Estimated by a model fitted to DFT

surrogate HSE06 gives the Na_i-Ni_i complex in monoclinic HfO2 [P21/c] a binding energy for Na_i(+1) + Ni_i(+1) → Na_i–Ni_i(+2) of -0.14 eV.